ML estimates (not calculations)

| compound | space group | method | remark | estimated electronic band gap [eV] |
|---|---|---|---|---|
| Cr8 Cu3 Pt1 Se16 | No. 115 | ML-HSE06 | - | 0.00 |
| Se1 Sm6 Ta4 Te12 | No. 12 | ML-HSE06 | 4f levels left out | 0.24 |
| Y2TeO6 | P21/c | ML-HSE06 | - | 5.44 |
| Cu1 F6 Zn2 | No. 14 | ML-HSE06 | - | 4.77 |
| Ra3 Sb2 Se7 | No. 15 | ML-HSE06 | - | 2.08 |
| O8 P2 Sr1 Ti1 | No. 15 | ML-HSE06 | - | 4.47 |
| Co1 Hf2 Ir1 Sb2 | No. 60 | ML-HSE06 | - | 1.13 |
| PbBe35(CN2)36 | I-42m | ML-HSE06 | - | 3.91 |
| Ni1 Se1 Te1 | No. 31 | ML-HSE06 | - | 0.00 |
| Pd1 S1 Sb1 | No. 198 | ML-HSE06 | - | 0.00 |
| Au7 Ca2 Mn14 S34 Sc3 | No. 59 | ML-HSE06 | - | 0.00 |
| Ag1 Al5 Se8 | No. 212 | ML-HSE06 | - | 1.71 |